GaVO4 in I-4 by ML-r²SCAN+rVV10 -> maximum sphere-projected spin moment 0.79 μB
RbTl$_2$V$_3$Br$_9$ in P1, no. 1 by ML-r²SCAN+U+rVV10 -> maximum sphere-projected spin moment 2.46 μB
CrI$_2$F$_2$ in Cmmm, no. 65 by ML-r²SCAN+U -> maximum sphere-projected spin moment 2.70 μB
CuCo$_6$Al$_5$ in Cmmm, no. 65 by ML-r²SCAN -> maximum sphere-projected spin moment 0.72 μB
Ba3Ta8B12Mo4 in P6/mmm by ML-r²SCAN -> maximum sphere-projected spin moment 0.16 μB
Li$_4$IrO$_5$ in P$\bar{1}$, no. 2 by ML-r²SCAN -> maximum sphere-projected spin moment 1.08 μB
MnInP in R3m, no. 160 by ML-r²SCAN -> maximum sphere-projected spin moment 3.22 μB
TaRuAu$_4$ in P4/mmm, no. 123 by ML-r²SCAN -> maximum sphere-projected spin moment 0.71 μB